# Predictions of a model fitted to DFT (not calculations)

[ML-r2SCAN meta-GGA] film of crystalline PtZrC2 on ZrO2 (remark: a learned potential made the glass): unrelaxed work of separation = 2.2 J/m²